Neural-network predictions for known or invented materials (not first-principles results)

Calculations on amorphous Mo81Mg19 oxynitride with 39% N with ML-r²SCAN+rVV10 (remark: a learned potential made the glass) yield a Young's modulus of 110 GPa.

Calculations on amorphous Si82Co18 oxynitride with 61% N with ML-r²SCAN+rVV10 (remark: a learned potential made the glass) yield a Young's modulus of 176 GPa.

Calculations on Al$_{0.46}$Hf$_{0.37}$La$_{0.09}$Ta$_{0.08}$O$_{1.77}$ glass with ML-r²SCAN+rVV10 (remark: a learned potential made the glass) yield a Young's modulus of 135 GPa.

Calculations on Ge$_{0.38}$Sb$_{0.14}$Te$_{0.33}$Se$_{0.15}$ glass with ML-r²SCAN+rVV10 (remark: a learned potential made the glass) yield a Young's modulus of 28 GPa.